According to ML-r2SCAN, Ti4MoSi4 (space group P41212) has a shear modulus of 110 GPa.
At the ML-r2SCAN with hybrid band edges level, MoSe2 monolayer with an a-Ta0.7Y0.3O2.2 overlayer (remark: a learned potential made the glass; this method failed a lab check) shows an electron barrier of 1.24 eV.
At the ML-HSE06+SOC level, Zn0.6875Cd0.3125Se/Zn0.75Mg0.25Se0.6875Te0.3125 on GaAs(001) (remark: this method failed a lab check) shows an electron barrier from the first layer into the second of 0.49 eV.
According to ML-RPBE, a (001)-oriented surface of monoclinic NaCdSbS3 (space group C2/c, No. 15) has an adsorption energy of CO by RPBE of -0.10 eV.
According to ML-r2SCAN, a (0001)-oriented surface of rhombohedral Y3Mn2N6 (space group R-3m, No. 166) has a work function of 5.26 eV.
According to ML-HSE06, the point defect Tb_Li in tetragonal LiBeP (space group P4/nmm, No. 129) (remark: further charges may be stable; 4f levels left out) has a transition level above valence band (+1/0) of 1.67 eV.
At the ML-r2SCAN+rVV10 level, a (20-1)-oriented surface of monoclinic TiV3Ga2 (space group C2/m, No. 12) shows a work function of 4.08 eV.
At the ML-r2SCAN+rVV10 level, Tb3NS3 (space group P21/c) shows a bulk modulus of 83 GPa.
According to ML-r2SCAN+rVV10, orthorhombic La5Ge2Sb2 (space group Cmce, No. 64) has a formation energy of -1.17 eV/atom.
According to ML-r2SCAN, BaCu2TiSe4 (space group P-1) has a mean electron effective mass of 2.20 m_e.
At the ML-r2SCAN+rVV10 level, amorphous tin zinc tantalum oxide (Sn0.84Zn0.11Ta0.05O1.915) (remark: a learned potential made the glass) shows a formation energy of -1.79 eV/atom.
According to ML-r2SCAN, orthorhombic Ba3AlF9 (space group Pnma, No. 62) has a mean electron effective mass of 0.55 m_e.
At the ML-r2SCAN level, a (103)-oriented surface of tetragonal ScTi2C3 (space group I4/mmm, No. 139) shows a surface energy of 1.76 J/m2.
At the ML-r2SCAN with HSE06 band edges level, Nb3Ge/AlSb(110) (remark: this method failed a lab check) shows an electron barrier of 0.87 eV.
According to ML-r2SCAN+U, tetragonal CuMnMoO6 (space group P4_2nm, No. 102) has a predicted band gap of 0.53 eV.
According to ML-HSE06, rhombohedral Mg2(PO4)3 (space group R-3c, No. 167) has a predicted band gap of 0.03 eV.